These calculated values have been blurred a little, so none is exact

compound, symmetry, system, method, remark, result
diamond cubic Si, Fd-3m, complex of P replacing a Si atom and P in place of one Si atom, approximate HSE06, -, charge-neutral pair binding energy 0.49 eV
monoclinic HfO2, -, Si substituting for Hf beside Ca replacing a Hf atom, approximate HSE06, some electrons of Ca_Hf–Si_Hf(-4) may be the host's own; Ca_Hf–Si_Hf(-4) may not be converged; some electrons of Si_Hf(-2) may be the host's own, "energy lowering upon pairing, Ca_Hf(-2) + Si_Hf(-2) → Ca_Hf–Si_Hf(-4) -0.26 eV"
zinc-blende GaAs, -, Se on As's site next to interstitial H, approximate HSE06, -, location of ε(+2/0) above the valence band edge 0.78 eV
monoclinic ZrO2, -, Al_Zr-Al_Zr pair, approximate HSE06, -, transition level above valence band (0/-2) 1.7 eV
SiGe, F-43m, "interstitial F diffusion, ordered zinc-blende, charge -1", approximate r2SCAN, -, diffusion barrier (in all three dimensions) 0.83 eV
corundum (Al2O3), -, nearest-neighbor pair of chlorine on the oxygen site and a carbon atom occupying an aluminum site, approximate HSE06, C_Al–Cl_O(-3) has rearranged away from the named sites; C_Al–Cl_O(-4) can rearrange into a lower defect; C_Al–Cl_O(-4) has rearranged away from the named sites; C_Al–Cl_O(-4) may not be converged; C_Al–Cl_O can rearrange into a lower defect, distance of the -3/-4 level below the conduction band 1.24 eV
4H-SiC, P63mc, complex of Sc substituting for Si and a C atom at an interstitial site, approximate HSE06, -, CBM-referenced depth of ε(+1/0) 2 eV
HfZrO4, Pc, "Ga_Hf-N_O complex, an ordered alloy", approximate HSE06, Ga_Hf–N_O(+4) has rearranged away from the named sites; the host may rearrange around N_O(+5); N_O(+5) may not be converged, fixed-charge binding energy (q = +4) 2.88 eV
wurtzite GaN, P63mc, Cd on the Ga sublattice directly beside Cd occupying one Ga site, approximate HSE06, -, pair binding energy (Cd_Ga(-1) + Cd_Ga(-1) → Cd_Ga–Cd_Ga(-2)) -0.96 eV
A-type La2O3, -, N_O substitution, approximate HSE06, the host may rearrange around N_O(+7); N_O(+7) may not be converged; the host may rearrange around N_O(+5); N_O(+5) may not be converged, position of the +7/+5 level above the VBM 0.64 eV
quartz-type GeO2, -, +3 state of Cl on the O site paired with a O vacancy, approximate HSE06, "The guest and the vacancy have formal charges of one sign, so they may repel, and be kept together only by the definition", migration barrier (along [0 0 1]) 2.2 eV
zinc-blende CdTe, F-43m, Na on the Cd sublattice adjacent to P at a site normally held by Te, approximate HSE06, -, transition level below conduction band (-1/-2) 0.47 eV
zinc-blende GaSb, F-43m, Ga at a site normally held by Sb in the first coordination shell of Be on the Ga sublattice, approximate HSE06, Ga_Sb(0) may not be converged, binding energy (positive if they attract) (Be_Ga(-1) + Ga_Sb(0) → Be_Ga–Ga_Sb(-1)) 0.12 eV
rock-salt MgO, -, single Li atom replacing Mg in the first coordination shell of the Li_Mg substitutional defect, approximate HSE06, -, ε(-1/-2) referenced to the valence band edge 1.16 eV
wurtzite AlN, -, O_N-V_N complex, approximate HSE06, O_N–v_N(+4) may not be converged, binding energy at E_F = the valence band's top -1.4 eV
orthorhombic Si2N2O, -, complex of fluorine replacing an oxygen atom and a hydrogen interstitial, approximate HSE06, the host may rearrange around F_O–H_i(0), E(0/-2) − E_VBM 5.17 eV